Estimates, from a fitted model

ML-estimated band gap [electron-volts]:
Cd0.32Mg0.68Se (space group P63mc) = 3.18
NaYb(SbS3)2 = 1.31
Ti0.98Al0.02O2 (space group P42/mnm) = 3.15
Nd2HgS4 (space group Fd-3m) = 1.88
Fe1.2Bi2.8B2O9 = 2.29
CdGaInSe4 (space group I-4, tetragonal) = 2.12
MnI0.08P0.92Se3 = 2.29
Cu2ZnSn0.68Ge0.32S4 = 1.64
As0.95P0.05ZnSe3 = 1.83
Br4Pt = 1.27
CuAl0.1Ga0.9Te2 = 1.35
Li4S6ScTa = 1.99
DyV2La0.05Bi0.95O8 = 2.66
NaAl0.8B0.2H4 = 5.65
Li0.06Na1.94Zn2S3 (space group C2/c, monoclinic) = 3.49
Cu0.052Ag0.598Bi0.45I2 = 1.55